amorphous Sr56Cu44 oxide by ML-r²SCAN+rVV10 (remark: a learned potential made the glass) => mean number of nearest neighbours around a cation 5.3
amorphous 32.8La2O3·54HfO2·13.1Y2O3 by ML-r²SCAN+rVV10 (remark: a learned potential made the glass) => mean number of nearest neighbours around a cation 6.5
amorphous 53HfO2·38.9TiO2·8.1La2O3 by ML-r²SCAN+rVV10 (remark: a learned potential made the glass) => mean number of nearest neighbours around a cation 6.3
a-Si0.65Ca0.35O0.774N0.584 by ML-r²SCAN+rVV10 (remark: a learned potential made the glass) => mean number of nearest neighbours around a cation 4.7
amorphous 50.3CaO·40.4SiO2·9.3B2O3 by ML-r²SCAN+rVV10 (remark: a learned potential made the glass) => mean number of nearest neighbours around a cation 4.9
amorphous 35CaO·35ZrO2·30SiO2 by ML-r²SCAN+rVV10 (remark: a learned potential made the glass) => mean number of nearest neighbours around a cation 5.5
amorphous 32.5Ta2O5·45ZrO2·22.5TiO2 by ML-r²SCAN+rVV10 (remark: a learned potential made the glass) => mean number of nearest neighbours around a cation 6.0
a-Sr0.85Hf0.15O0.039N0.741 by ML-r²SCAN+rVV10 (remark: a learned potential made the glass) => mean number of nearest neighbours around a cation 5.2
amorphous Ca55Si45 oxide by ML-r²SCAN+rVV10 (remark: a learned potential made the glass) => mean number of nearest neighbours around a cation 5.2
amorphous S92Sr8 oxide by ML-r²SCAN+rVV10 (remark: a learned potential made the glass) => mean number of nearest neighbours around a cation 4.3
amorphous 76.3SiO2·20.6SrO·3.1Al2O3 by ML-r²SCAN+rVV10 (remark: a learned potential made the glass) => mean number of nearest neighbours around a cation 4.5
amorphous Si49Ta34Ca17 oxynitride with 47% N by ML-r²SCAN+rVV10 (remark: a learned potential made the glass) => mean number of nearest neighbours around a cation 4.8
amorphous 39.9B2O3·47.6TiO2·12.6HfO2 by ML-r²SCAN+rVV10 (remark: a learned potential made the glass) => mean number of nearest neighbours around a cation 4.2
amorphous 65.3Nb2O5·26.4SiO2·8.3TiO2 by ML-r²SCAN+rVV10 (remark: a learned potential made the glass) => mean number of nearest neighbours around a cation 5.2
amorphous 69TeO2·17WO3·14MgO by ML-r²SCAN+rVV10 (remark: a learned potential made the glass) => mean number of nearest neighbours around a cation 4.4
a-La0.86Ti0.14O1.324N0.164 by ML-r²SCAN+rVV10 (remark: a learned potential made the glass) => mean number of nearest neighbours around a cation 6.1
amorphous 39.6Al2O3·37.4SiO2·18.7HfO2·4.3La2O3 by ML-r²SCAN+rVV10 (remark: a learned potential made the glass) => mean number of nearest neighbours around a cation 4.8
amorphous Al89Ga6Ge5 oxide by ML-r²SCAN+rVV10 (remark: a learned potential made the glass) => mean number of nearest neighbours around a cation 4.6
amorphous Si94Mg6 oxynitride with 20% N by ML-r²SCAN+rVV10 (remark: a learned potential made the glass) => mean number of nearest neighbours around a cation 4.0
amorphous S74Si18Sn8 oxide by ML-r²SCAN+rVV10 (remark: a learned potential made the glass) => mean number of nearest neighbours around a cation 4.2
amorphous Na63In19Ta18 oxide by ML-r²SCAN+rVV10 (remark: a learned potential made the glass) => mean number of nearest neighbours around a cation 5.2
amorphous In57Se24Al19 oxide by ML-r²SCAN+rVV10 (remark: a learned potential made the glass) => mean number of nearest neighbours around a cation 5.1
amorphous 76.6Nb2O5·19.8ZrO2·3.6Al2O3 by ML-r²SCAN+rVV10 (remark: a learned potential made the glass) => mean number of nearest neighbours around a cation 5.6
amorphous 85.2In2O3·14.8TiO2 by ML-r²SCAN+rVV10 (remark: a learned potential made the glass) => mean number of nearest neighbours around a cation 5.6